MnNiF5 [C2/c] was studied in ML-HSE06, where its electronic permittivity equals 2.58.
Within ML-r²SCAN, monoclinic TbGdMo₂Br₂O₈ [C2/m] is found to have a mean electron effective mass of 2.18 m_e.
CuSe₂/Si(111), with Zr segregated at the interface was studied in ML-r2SCAN with HSE06 band edges (remark: this method failed a lab check), where its electron barrier equals 0.25 eV.
MoPt on amorphous HfO2 with 7 O/nm² between them was studied in ML-r²SCAN (remark: a learned potential made the glass; this method failed a lab check), where its effective work function equals 5.38 eV.
Within ML-r²SCAN, monoclinic CaBi₂HfO₆ [P2₁/c] is found to have a static dielectric constant of 50.8.
orthorhombic DyCoMg [Pnma] was studied in ML-r²SCAN, where its formation energy equals -0.07 eV/atom.
triclinic Na₄Mg₃CdH₁₂ [P1̄] was studied in ML-r²SCAN, where its shear modulus equals 27.5 GPa.
Within ML-r2SCAN+U, orthorhombic Li₂CaNiF₆ [Pnma] is found to have a formation energy of -3.24 eV/atom.
Within ML-r2SCAN+rVV10, monoclinic BaSc₂Al₄Se₇S₃ [Pc] is found to have a hole mass of 1.60 m_e.
Within ML-HSE06+D3, monoclinic K₃LiRhO₄ [C2/c] is found to have a static dielectric constant of 9.3.
hexagonal Nb₂HfFe₃ [P6₃/mmc] was studied in ML-r²SCAN, where its plasma frequency equals 2.19 eV.
Within ML-HSE06 + spin-orbit coupling, the Ga₀.₅In₀.₅As–Al₀.₉₃₇₅In₀.₀₆₂₅As heterointerface, (001) orientation, at the in-plane lattice constant of GaAs (remark: this method failed a lab check) is found to have a hole barrier from the first layer into the second of 0.67 eV.
tetragonal Na₇BiSe₂(100) surface [P4₁2₁2] was studied in ML-r2SCAN+rVV10, where its ionization energy equals 2.97 eV.
Within an ML model of the study of adsorption in HSE06 (starting from r2SCAN's structures), the (11-1) surface of Sr3Ga2 [C2/c] is found to have an adsorption energy of H by HSE06 of -0.65 eV.
Within ML-r²SCAN, monoclinic Y₂Zr [C2/c] is found to have a shear modulus of 28.5 GPa.
Within ML-r2SCAN with HSE06 band edges, MoN/6H-SiC(0001̄) (remark: this method failed a lab check) is found to have an electron barrier of 1.35 eV.
Within ML-r²SCAN, a-La₀.₄₈Si₀.₄₁Ti₀.₁₁O₀.₉₅₅N₀.₅₃₇ (remark: a learned potential made the glass) is found to have an estimated gap with tail states of 2.64 eV.
Within ML-r2SCAN+rVV10, bilayer InAlTe (remark: this method failed a lab check) is found to have a work of separation of 0.283 J/m².
Within ML-r2SCAN with hybrid band edges, amorphous Ge₂Sc₂O₇ on an InAs substrate (remark: a learned potential made the glass; this method failed a lab check) is found to have an electron barrier of 2.85 eV.
trigonal CaGaSn₂ [P31m] was studied in ML-r²SCAN, where its plasma frequency equals 3.93 eV.
monoclinic Ni₃CuSi₄ [C2/m] was studied in ML-r²SCAN, where its shear modulus equals 77 GPa.
Within ML-r2SCAN+rVV10, Na2PbPuO4 [P2/m] is found to have a hole mass of 1.64 m_e.
Within ML-r²SCAN, Ti₃Ga/AlGaAs₂(110) is found to have an interface energy of 0.40 J/m².
monoclinic calcium fluorovanadate [C2/c] was studied in ML-HSE06, where its estimated band gap equals 5.49 eV.